Q: What does ML-r2SCAN+rVV10 give for glassy SiC1.395N0.237 (mass density 2.705 g cm⁻³) (remark: a learned potential made the glass)?
A: The Young's modulus is 254 GPa.

Q: What does ML-DFT-r2SCAN give for AgCu5Cs2Se6 in P2/m, No. 10?
A: The enthalpy of formation is -0.49 eV per atom.

Task: estimate the ML-DFT-r2SCAN result for the (013) surface plane of Al3Se2S in Immm, No. 71.
Answer: specific surface energy 0.22 J/m2

Task: estimate the ML-DFT-r2SCAN result for Ga4La2Ba6O15 in P2/c, No. 13.
Answer: r2SCAN-calculated ε_inf 3.76

Q: What does ML-r2SCAN+D4 give for the (132) surface of TlNHCl in Imm2?
A: The ionization energy is 5.87 eV.

Q: What does ML-DFT-r2SCAN give for V10Ge6Ir in P-31m, No. 162?
A: The estimated bandgap energy is 0.00 eV.

Task: estimate the ML-r2SCAN+rVV10 result for NiTaCaTe2Se in C2, No. 5.
Answer: estimated bandgap energy 0.00 eV

Task: estimate the ML-r2SCAN+rVV10 result for glassy Ge-K-Si-Ti-O (cation ratio Ge:K:Si:Ti = 35:34:27:4) (remark: a learned potential made the glass).
Answer: density ρ 2.99 g cm⁻³

Task: estimate the ML-DFT-r2SCAN result for amorphous Si61Mg14Sn13Ta12 oxide (remark: a learned potential made the glass).
Answer: low-frequency dielectric constant 6.78

Task: estimate the ML-DFT-r2SCAN result for fluorine in molybdenum at 650 K.
Answer: segregation free energy at grain boundaries (ΔF_seg) -2.68 eV

Task: estimate the ML-r2SCAN+rVV10 with HSE06 band edges result for the CoAl (110)/Zn2V2O7 (111) contact (remark: this method failed a lab check).
Answer: n-type SBH 0.39 eV

Q: What does ML-DFT-HSE06 give for ReSrF6 in I41/acd, No. 142?
A: The electronic contribution to the dielectric constant is 2.16.

Task: estimate the ML-DFT-r2SCAN result for the (130) surface of La4NTeSe2 in Cmcm.
Answer: specific surface energy 0.51 J/m2

Task: estimate the ML-DFT-r2SCAN result for CrRuPt6 in P4/mmm.
Answer: shear modulus μ 98 GPa

Q: What does ML-DFT-HSE06 give for O on S's site in MgS in Fm-3m (remark: further charges may be stable)?
A: The acceptor ionization energy (0/−) is 4.17 eV.

Task: estimate the ML-r2SCAN+rVV10 result for C16H11N3 in P-1, No. 2.
Answer: K0 12.5 GPa

Task: estimate the ML-DFT-r2SCAN result for NbCaSiI3 in P4/mmm, No. 123.
Answer: enthalpy of formation -0.95 eV per atom

Q: What does ML-DFT-r2SCAN give for ZnTiSi in Pm, No. 6?
A: The estimated bandgap energy is 0.00 eV.

Task: estimate the ML-r2SCAN+rVV10 result for glassy (Sn0.85Zr0.09Ge0.06)O2 (remark: a learned potential made the glass).
Answer: Young's modulus 126 GPa

Q: What does ML-r2SCAN+rVV10 give for amorphous Si59Fe38Al3 oxynitride with 10% N (remark: a learned potential made the glass)?
A: The density ρ is 3.14 g cm⁻³.

Task: estimate the ML-DFT-r2SCAN result for Cu2B2Te3Se in C2, No. 5.
Answer: electron band mass 0.38 m0

Task: estimate the ML-r2SCAN+D3 result for amorphous Ge41As14S45 (remark: a learned potential made the glass).
Answer: formation energy -0.13 eV per atom

Q: What does ML-r2SCAN on a learned potential's paths give for palladium vacancy hopping in Sn4Pd2Ce in Cmcm, No. 63 (path: the easiest)?
A: The Em is 1.20 eV.

Q: What does ML-DFT-r2SCAN give for IrLi2Br2F4 in C2/m, No. 12?
A: The hole effective mass mp* is 3.6 m0.